Approximate values from a learned model for real and hypothetical materials (not first-principles results).

When LaRh2(110) on top of calcium sulfide (100) is calculated with ML-r2SCAN+rVV10 with HSE06 band edges (remark: this method failed a lab check), the electron Schottky barrier is 0.82 eV.
When nickel monoboride (010) on top of calcium zirconate (010) is calculated with ML-r2SCAN+rVV10 with HSE06 band edges (remark: this method failed a lab check), the electron Schottky barrier is 2.56 eV.
We ran ML-r2SCAN+rVV10 with HSE06 band edges on Cmcm Pd3Te2(010) on R3c BaB2O4(11-20) (remark: this method failed a lab check) and found that its electron Schottky barrier is 3.29 eV.
We ran ML-r2SCAN+rVV10 with HSE06 band edges on V3B4(001) on top of indium phosphide (111)A, fit 2 (remark: this method failed a lab check) and found that its electron Schottky barrier is 0.48 eV.